ML-r2SCAN+rVV10 gives the (12-32) surface plane of Sc8VN6 (R-3) an E_vac − EF of 2.90 eV.